Rough figures, taken from calculations and perturbed at random.

For boron occupying the silicon site at the interface of GaP grown on (001)-oriented silicon (1.69×10¹⁴/cm²), approximate r2SCAN gives the interface segregation energy E_seg with respect to bulk Si as -0.20 eV.
Applied to the AlN/GaN(0001) heterostructure with an interfacial N atom replaced by C (2.85×10¹⁴/cm²), approximate r2SCAN gives the interfacial segregation energy relative to bulk GaN as 0.05 eV.
This section concerns the GaP/Si(001) heterojunction with Br incorporated interstitially at the interface (1.69×10¹⁴/cm²), whose interfacial segregation energy relative to bulk GaP in approximate r2SCAN is about -0.47 eV.
For In in place of Ge or Si at the interface of Si0.75Ge0.25 on Si(110) (1.19×10¹⁴ per cm²) (remark: the alloy is an ordered stand-in), the interfacial segregation energy relative to bulk Si₀.₇₅Ge₀.₂₅ at the approximate r2SCAN level of theory is about 0.1 eV.
The predicted interface segregation energy E_seg with respect to bulk Si for interstitial H at the Si/Si₀.₇₅Ge₀.₂₅(001) interface (1.66×10¹⁴/cm²) (remark: the alloy is an ordered stand-in), using approximate r2SCAN, is 0.08 eV.
Our approximate HSE06 estimate of the interface segregation energy E_seg with respect to bulk Si for Ga in place of Ge or Si at the interface of Ge on Si(001) (1.69×10¹⁴ per cm²) is about -0.56 eV.
For the interface segregation energy E_seg with respect to bulk Ge of Bi substituting for Ge or Si at the interface of Ge grown on Si₀.₂₅Ge₀.₇₅(001) (1.59×10¹⁴/cm²) (remark: the alloy is an ordered stand-in), approximate r2SCAN yields 0.04 eV.
The interfacial segregation energy relative to bulk GaP obtained with approximate HSE06 for the GaP/Si(001) heterojunction with F incorporated interstitially at the interface (1.69×10¹⁴/cm²) is about -0.6 eV.
For In substituting for Al or Ga at the AlAs/GaAs(001) interface (1.56×10¹⁴/cm²), the interfacial segregation energy relative to bulk GaAs expected from approximate r2SCAN is about -0.04 eV.
According to approximate r2SCAN, the interfacial segregation energy relative to bulk GaAs for Ge substituting for Ga or In at the In₀.₅Ga₀.₅P/GaAs(001) interface (0.78×10¹⁴/cm²) equals -0.04 eV.
In this work, the interface segregation energy E_seg with respect to bulk Si for interstitial O at the Si/Si₀.₇₅Ge₀.₂₅(001) interface (1.66×10¹⁴/cm²) (remark: the alloy is an ordered stand-in; a nearly equal site gives another shift) at the approximate HSE06 level is -0.1 eV.
Checked the approximate r2SCAN interface segregation energy E_seg with respect to bulk Ge for B in place of Ge or Si at the interface of Ge on Si(001) (1.69×10¹⁴ per cm²) and got about 0.13 eV.
With exchange and correlation described by approximate r2SCAN, the interface segregation energy E_seg with respect to bulk Si for a substitutional S impurity (Ge or Si site) at the Si₀.₅Ge₀.₅-on-Si(110) interface (1.19×10¹⁴/cm²) (remark: the alloy is an ordered stand-in) is about -0.06 eV.
Here the interfacial segregation energy relative to bulk GaAs for Mn substituting for Al or Ga at the Al₀.₂₅Ga₀.₇₅As/GaAs(001) interface (1.56×10¹⁴/cm²) is given by approximate r2SCAN as about 0.00 eV.
Based on approximate r2SCAN, the interface segregation energy E_seg with respect to bulk Si for interstitial Cu at the Si/Si₀.₇₅Ge₀.₂₅(001) interface (1.66×10¹⁴/cm²) (remark: the alloy is an ordered stand-in) is estimated at about -0.02 eV.
